Machine-learning estimates, not calculations

1. Ga(111) (Cmce) deposited on ThSe₂(101) (Pnma): ML-r²SCAN+rVV10 (remark: this method failed a lab check: work of separation) work of separation 0.7 J/m²
2. WC(11-20) (P-6m2) deposited on MoN(11-20) (P6₃mc): ML-r²SCAN+rVV10 work of separation 5.9 J/m²
3. MnSb(10-10) (P6₃/mmc) deposited on Si₃Ge(110) (P-4m2) [diamond structure (100)]: ML-r²SCAN+rVV10 (remark: this method failed a lab check: work of separation) work of separation 1.7 J/m²
4. MoP(10-11) (P-6m2) deposited on LiPd(10-11) (P-6m2): ML-r²SCAN+rVV10 work of separation 2.6 J/m²
5. Ta₂N(0001) (P-31m) deposited on IrO₂(101) (P4₂/mnm): ML-r²SCAN+rVV10 work of separation 6.1 J/m²
6. Ru(10-10) (P6₃/mmc) deposited on LaPt₂(100) (Fd-3m): ML-r²SCAN+rVV10 work of separation 3.8 J/m²
7. Im-3m W(100) on R-3m MgCN2(01-12): ML-r²SCAN+rVV10 (remark: this method failed a lab check: work of separation) work of separation 2.1 J/m²
8. ScS(100) (Fm-3m) deposited on Co₂MnGa(110) (Fm-3m): ML-r²SCAN+rVV10 work of separation 1.9 J/m²
9. Pt(001) on B-ended MgB2(0001) (aluminium diboride structure): ML-r²SCAN+rVV10 (remark: this method has passed no lab check, and failed one on pairs that react) work of separation 4.9 J/m²
10. Ta(111) (Im-3m) deposited on InPS₄(100) (I-4): ML-r²SCAN+rVV10 (remark: this method failed a lab check: work of separation) work of separation 3.3 J/m²
11. PdSb₂(111) (Pa-3) deposited on Mg₂Sn(111) (Fm-3m): ML-r²SCAN+rVV10 (remark: this method failed a lab check: work of separation) work of separation 1.8 J/m²
12. W(100) (Im-3m) deposited on BaNiF₆(10-10) (R-3m): ML-r²SCAN+rVV10 (remark: this method failed a lab check: work of separation) work of separation 3.2 J/m²
13. R-3m Ba3Nb2O8(0001) on P-3m1 MgCl2(0001): ML-r²SCAN+rVV10 work of separation 0.2 J/m²
14. P63/mmc Mo2GaC(0001) on C2/c CaAl4O7(110): ML-r²SCAN+rVV10 (remark: this method failed a lab check: work of separation) work of separation 2.2 J/m²
15. FePt(001) (P4/mmm) deposited on Sb₂S₃(101) (Pnma): ML-r²SCAN+rVV10 (remark: this method failed a lab check: work of separation) work of separation 2.8 J/m²
16. GdSb(100) (Fm-3m) deposited on As₂S₃(010) (P2₁/c): ML-r²SCAN+rVV10 (remark: this method failed a lab check: work of separation) work of separation 0.9 J/m²
17. Ag₂F(01-11) (P-3m1) deposited on Te₃SeO₈(001) (P-1): ML-r²SCAN+rVV10 (remark: this method failed a lab check: work of separation) work of separation 0.5 J/m²
18. ScAl₃(111) (Pm-3m) deposited on SrHg(110) (Pm-3m): ML-r²SCAN+rVV10 work of separation 1.6 J/m²
19. C2/m NbTe2(20-1) on P-3m1 SnSe2(0001): ML-r²SCAN+rVV10 (remark: this method failed a lab check: work of separation) work of separation 0.3 J/m²
20. NdS(100) (Fm-3m) deposited on NbO(100) (Pm-3m): ML-r²SCAN+rVV10 work of separation 2.4 J/m²
21. Pd₃Te₂(010) (Cmcm) deposited on BaO(100) (Fm-3m): ML-r²SCAN+rVV10 (remark: this method failed a lab check: work of separation) work of separation 1.1 J/m²
22. P42/mnm CoGa3(001) on P42/mnm RuO2(110): ML-r²SCAN+rVV10 work of separation 2.4 J/m²
23. W₅Si₃(100) (I4/mcm) deposited on AgTaF₆(001) (P4₂/mcm): ML-r²SCAN+rVV10 (remark: this method failed a lab check: work of separation) work of separation 1.6 J/m²
24. Ni(100) (Fm-3m) deposited on Zr₂Si(001) (I4/mcm): ML-r²SCAN+rVV10 work of separation 4.5 J/m²
25. Sb₂Se₃(100) (Pnma) deposited on CdTe(110) (F-43m): ML-r²SCAN+rVV10 work of separation 0.2 J/m²
26. Ti₃O(10-11) (P-31c) deposited on MoO₂(100) (P4₂/mnm): ML-r²SCAN+rVV10 work of separation 4.1 J/m²
27. Ru(0001) (P6₃/mmc) deposited on Ag₂BaGeS₄(100) (I-42m): ML-r²SCAN+rVV10 (remark: this method failed a lab check: work of separation) work of separation 1.8 J/m²
28. IrGe₄(10-11) (P3₁21) deposited on BaPd(010) (Cmcm): ML-r²SCAN+rVV10 work of separation 1.8 J/m²
29. Mg(10-10) (P6₃/mmc) deposited on Ni(100) (Fm-3m): ML-r²SCAN+rVV10 work of separation 3.2 J/m²
30. Rh(110) (Fm-3m) deposited on HfGe₂(010) (Cmcm): ML-r²SCAN+rVV10 work of separation 5 J/m²
31. Pm-3m ScAl3(100) on Fm-3m CsF(100): ML-r²SCAN+rVV10 (remark: this method failed a lab check: work of separation) work of separation 0.8 J/m²
32. Fe₂B(001) (I4/mcm) deposited on Li(110) (Im-3m): ML-r²SCAN+rVV10 work of separation 2.6 J/m²